At the ML model of a dielectric-dependent hybrid with spin–orbit coupling level, the β-Al0.75Ga1.25O3/β-Al1.25Ga0.75O3 interface (substrate: β-AlIn0.5Ga0.5O3(010)) (remark: this method failed a lab check) shows a VBO (β-Al0.75Ga1.25O3 relative to β-Al1.25Ga0.75O3) of 0.1 eV.